Estimated by a model fitted to DFT

Q: What does ML-predicted HSE06 give for Nb interstitial migration in Si2N2O (space group Cmc2_1) (orthorhombic, +3 charge state)?
A: The migration barrier is 1.09 eV.

Task: estimate the ML-estimated HSE06 result for Be on Si's site next to interstitial Cl in 4H-SiC (space group P63mc).
Answer: pair binding energy (energy released on pairing) for Be_Si[−] + Cl_i[+] → (Be_Si-Cl_i)[0] 2.26 eV